Properties predicted by machine learning.

Q: What does ML-HSE06 with spin–orbit coupling give for a ZnₓCd₁₋ₓSe (x = 0.4375)/Cd₀.₄₃₇₅Mg₀.₅₆₂₅S₀.₀₆₂₅Se₀.₉₃₇₅ heterostructure, (001) orientation, at the in-plane lattice constant of InP (remark: this method failed a lab check)?
A: The conduction band offset ΔE_c (positive if lower in Zn₀.₄₃₇₅Cd₀.₅₆₂₅Se) is 0.37 eV.

Task: estimate the ML-DFT (r2SCAN) result for ordered Mg₀.₅Cd₀.₅O [Pmmn] (T = 300 K).
Answer: isotopically pure κ_ph 6.6 W/(m·K)

Task: estimate the ML-r2SCAN+rVV10 result for Re(0001) deposited on BaO-terminated BaZrO₃(001) (cubic perovskite structure) (remark: this method failed a lab check).
Answer: separation work 0.86 J m-2

Task: estimate the ML-HSE06 on a learned potential's paths result for H migration by the vacancy mechanism in C3H14F5N [P-1] (charge: 2, path: the easiest).
Answer: activation energy for migration 0.35 eV

Q: What does ML-DFT (r2SCAN) give for NiAg₂Sr₂O₂Te₂ [I4/m]?
A: The shear modulus is 28.7 GPa.

Task: estimate the ML-DFT (r2SCAN) result for the Tc₂MoZr(311) surface [Fm3̄m].
Answer: work function φ 3.67 eV

Q: What does ML-r2SCAN+D4 give for Sc2CdO4 [C2/m]?
A: The compression modulus is 150 GPa.

Q: What does ML-hybrid DFT (HSE06) give for C26H22N6 [P-1]?
A: The estimated energy gap is 3.23 eV.

Q: What does ML-HSE06 with spin–orbit coupling give for ZnSe/GaAs0.9375Sb0.0625 on ZnSe(110) (remark: this method failed a lab check)?
A: The conduction band offset ΔE_c (positive if lower in ZnSe) is -0.09 eV.

Q: What does ML-r2SCAN+rVV10 with HSE06 band edges give for GaSb(110) (F4̄3m) grown on RuSe₂(100) (Pa3̄), lattice match 2?
A: The valence band offset ΔE_v (positive if lower in RuSe₂) is 1.10 eV.

Q: What does ML-DFT (r2SCAN) give for a-Ge₂₄Te₅₁Se₂₅ (remark: a learned potential made the glass)?
A: The static dielectric constant is 18.1.

Q: What does ML-r2SCAN with HSE06 band edges give for a Mn atom occupying an In lattice site (MnIn) in ordered In₀.₅Al₀.₅N [Pna2₁] (remark: further charges may be stable)?
A: The transition level ε(1+/0) measured from the VBM is 1.28 eV.